Compound & Symmetry & Functional & T_lum (film thickness 10 nm) [%] \\
\hline
Zr3RhCo2V3 & P-62m & ML-r2SCAN & 16 \\
Au3Ir3Ti2 & No. 47 & ML-r2SCAN & 9 \\
ZrSeTe & P21/m & ML-r²SCAN+rVV10 & 44 \\
PdCrRu2 & No. 225 & ML-r2SCAN & 11 \\
Hf4Pt5 & I4/m & ML-r2SCAN & 30 \\
Ti3Zn2In3 & P-62m & ML-r2SCAN & 26 \\
Ga3AuSc2 & No. 69 & ML-r2SCAN & 23 \\
RhSnZn3La3Ca & No. 156 & ML-r2SCAN & 25 \\
Ti16Si24Sn3Ge21 & No. 25 & ML-r2SCAN & 16 \\
Ti13ScN10 & No. 162 & ML-r2SCAN & 27 \\
CoGe4 & P3121 & ML-r2SCAN & 9 \\
Sn3Mg2 & No. 127 & ML-r2SCAN & 19 \\
In2CaBaGeTe & No. 99 & ML-r2SCAN & 31 \\
FeCa2Si & No. 10 & ML-r2SCAN & 39 \\
PdNbLaO3 & No. 123 & ML-r2SCAN & 56 \\
Co2NdBaO5 & No. 164 & ML-r²SCAN+U & 89 \\
SSc4In5 & No. 123 & ML-r2SCAN & 24 \\
Ag3CuSr4 & No. 25 & ML-r2SCAN & 45 \\
Au8Al2O & No. 12 & ML-r2SCAN & 30 \\
Sm2Co2Ga & Immm & ML-r2SCAN & 23 \\
GaPd5Te & No. 123 & ML-r2SCAN & 23 \\
Al4InSc & No. 63 & ML-r2SCAN & 12 \\
Ti3Au2Al2 & C2/m & ML-r2SCAN & 22 \\
HfC & No. 225 & ML-r2SCAN & 35 \\
Mn2NdBaO5 & No. 123 & ML-r²SCAN+U & 97 \\
SnTiCa2 & No. 225 & ML-r2SCAN & 31 \\
W5Ta3Zr2 & No. 6 & ML-r2SCAN & 22 \\
Sc4Rh2Ga & R-3m & ML-r2SCAN & 36 \\
Ti2Cu2GePd4Rh3 & No. 2 & ML-r2SCAN & 14 \\
AlFe4Sr & No. 187 & ML-r2SCAN & 28 \\
AlCr8SiNiB & No. 107 & ML-r2SCAN & 16 \\
Ag2Y2C3 & No. 63 & ML-r2SCAN & 41 \\